Surrogate-model predictions for materials that may not exist (not calculations).

Formula; Theory; Remark; Work of separation [J/m^2]
CuAu(101)/Ti-terminated 312 MAX-structured Ti3SiC2(0001) interface; ML-r2SCAN+rVV10; this method failed a lab check; 4.16
Au(111)/X2 oxyorthosilicate-structured Y2SiO5(−111) interface; ML-r2SCAN+rVV10; this method failed a lab check; 0.81
CuZn(110) on WO3(010) (monoclinic tungsten trioxide structure); ML-r2SCAN+rVV10; this method failed a lab check; 0.67
Mg(0001)/fluorite-structured BaF2(110) interface; ML-r2SCAN+rVV10; this method failed a lab check; 0.40
Ba(110)/α-MoB-structured WB(112) interface; ML-r2SCAN+rVV10; this method failed a lab check; 2.05
Pt(111)/anti-CdI2-structured Ta2C(01−11) interface; ML-r2SCAN+rVV10; this method failed a lab check; 4.80
Li(110)/Pb-terminated tetragonal perovskite-structured PbTiO3(100) interface; ML-r2SCAN+rVV10; this method failed a lab check; 1.06
K(110) on PtSi(011) (MnP structure); ML-r2SCAN+rVV10; this method failed a lab check; 1.42
TiAl(101) on ZnWO4(010) (wolframite structure); ML-r2SCAN+rVV10; this method failed a lab check; 1.75
Rh(001)/molybdenum disilicide-structured MoSi2(001) interface; ML-r2SCAN+rVV10; this method failed a lab check; 5.43
Sn(100) on WO3(010) (monoclinic tungsten trioxide structure); ML-r2SCAN+rVV10; this method failed a lab check; 0.53
Bi(0001) on YAlO3(001) (orthorhombic perovskite structure); ML-r2SCAN+rVV10; this method failed a lab check; 0.40